Machine-learning estimates, not calculations

| formula | theory | remark | work of separation W_sep [J m⁻²] |
|---|---|---|---|
| P63/mmc MnSb(10-11) on P-3m1 Ni2In3(01-11) | ML-predicted r2SCAN+rVV10 | - | 1.83 |
| NiAl (110) in contact with Mo₂N (001) | ML-predicted r2SCAN+rVV10 | this method has passed no lab check, and failed one on pairs that react | 3 |
| I41/amd HfSiO4(100) on Fm-3m ThO2(111) | ML-predicted r2SCAN+rVV10 | - | 1.28 |
| ReO3-type ScF₃ (110)/tetragonal InGaSb₂ (100) [zincblende (110)] | ML-predicted r2SCAN+rVV10 | - | 0.47 |